Rough figures, taken from calculations and perturbed at random

diamond cubic Si in Fd-3m, Sn on Si's site next to a vacancy of Si / approximate DFT-HSE06 (remark: the host may rearrange around v_Si(-2)) / E_bind for Sn_Si⁰ + V_Si²⁻ -> (Sn_Si-V_Si)²⁻ (positive if bound): 0.88 eV
4H-silicon carbide, B–Ga complex (BSi–GaSi) / approximate DFT-HSE06 / E_bind for B_Si⁰ + Ga_Si⁰ -> (B_Si-Ga_Si)⁰ (positive if bound): 0.61 eV
wurtzite gallium nitride, C–vacancy complex (CGa–VN) / approximate DFT-HSE06 (remark: C_Ga–v_N can rearrange into a lower defect) / E_bind for neutral defects (positive if bound): 1.85 eV
zinc-blende SiGe, B–B complex (BSi–BSi), alloy in an ordered configuration / approximate DFT-HSE06 (remark: B_Si–B_Si(-2) can rearrange into a lower defect; B_Si(-1) can rearrange into a lower defect) / E_bind for B_Si⁻ + B_Si⁻ -> (B_Si-B_Si)²⁻ (positive if bound): -0.37 eV